Estimates for ideal, clean interfaces

Fm-3m LaN(100)/Pm-3m BaZrO3(110) by surrogate r²SCAN+rVV10 -> work of separation 0.72 J m⁻²
Im-3m V(100) on F-43m ScNiBi(110) by surrogate r²SCAN+rVV10 (remark: this method failed a lab check: work of separation) -> work of separation 2.57 J m⁻²
I4/mcm Zr2Si(001)/P-3m1 Co2AlSi2(0001) by surrogate r²SCAN+rVV10 -> work of separation 4.09 J m⁻²
I4/mmm VNi3(101)/P6/mmm YCu5(10-10) by surrogate r²SCAN+rVV10 -> work of separation 4.09 J m⁻²
Fd-3m YIr2(100)/R32 Ni3S2(01-12) by surrogate r²SCAN+rVV10 -> work of separation 3.33 J m⁻²
Pm-3m TbHg(110) on P4/nmm ZrSiS(001) by surrogate r²SCAN+rVV10 -> work of separation 1.54 J m⁻²
P-62m Pt2Ge(10-11)/I4/mcm BaTe2(112) by surrogate r²SCAN+rVV10 (remark: this method failed a lab check: work of separation) -> work of separation 1.37 J m⁻²
Ir(111)/TiC(001) (rock salt structure) by surrogate r²SCAN+rVV10 (remark: this method has passed no lab check, and failed one on pairs that react) -> work of separation 3.47 J m⁻²
Cmcm ScGe(111)/I4/mmm Pt2Si(112) by surrogate r²SCAN+rVV10 -> work of separation 2.52 J m⁻²
I4/mmm NbPd3(001)/I-4 ZnGa2Se4(100) by surrogate r²SCAN+rVV10 (remark: this method failed a lab check: work of separation) -> work of separation 2.09 J m⁻²
Pm-3m TbHg(110)/P4_2/mnm GeO2(100) by surrogate r²SCAN+rVV10 (remark: this method failed a lab check: work of separation) -> work of separation 3.18 J m⁻²
P63/mmc BN(0001) on Pnma Sb2S3(100) by surrogate r²SCAN+rVV10 -> work of separation 0.21 J m⁻²
P4/mmm TiAlN2(001) [rock salt (100)]/Pa-3 PdAs2(110) by surrogate r²SCAN+rVV10 -> work of separation 1.77 J m⁻²
C2/m Ni3Sn4(001)/Fm-3m Rb2Te(111) by surrogate r²SCAN+rVV10 (remark: this method failed a lab check: work of separation) -> work of separation 0.34 J m⁻²
Pnma IrGe(101)/P4/mbm Ta3B2(111) by surrogate r²SCAN+rVV10 -> work of separation 4.5 J m⁻²
P6/mmm SrPd5(0001)/I4/mmm TiAl3(001) by surrogate r²SCAN+rVV10 -> work of separation 5.09 J m⁻²
Pbam Ru5Si3(010) on Fm-3m LiH(100) by surrogate r²SCAN+rVV10 (remark: this method failed a lab check: work of separation) -> work of separation 1.22 J m⁻²
P-4m2 InGaSb2(001) [zincblende (100)]/I4/mmm SnF4(001) by surrogate r²SCAN+rVV10 -> work of separation 0.36 J m⁻²
Al(001)/ReB2(11−20) (rhenium diboride structure) by surrogate r²SCAN+rVV10 (remark: this method has passed no lab check, and failed one on pairs that react) -> work of separation 3.81 J m⁻²
P4/mmm Ba2Nb5O9(001) on Pm-3m SmRh(111) by surrogate r²SCAN+rVV10 -> work of separation 2.45 J m⁻²
Pnma PdSi(011)/Pnma Ni2Ge(100) by surrogate r²SCAN+rVV10 -> work of separation 2.5 J m⁻²
P-4m2 Si3Ge(112) [diamond structure (110)]/R-3 ZnSnF6(01-12) by surrogate r²SCAN+rVV10 -> work of separation 0.93 J m⁻²
I4/mmm Ca4Bi2O(001) on Fm-3m Tl2PtCl6(100) by surrogate r²SCAN+rVV10 -> work of separation 0.54 J m⁻²
P-6m2 WC(10-10)/Pm-3n W(110) by surrogate r²SCAN+rVV10 -> work of separation 5.63 J m⁻²